Compound & Space group & System & Method & Result \\
\hline
Fe$_{10}$ZrLa & Pmmm, #47 & (001)-oriented surface & ML-r²SCAN & surface energy 1.82 J/m² \\
Ni$_{2}$Ca$_{3}$Se$_{5}$ & Imm2, #44 & - & ML-TASK & estimated E$_{gap}$ 0.29 eV \\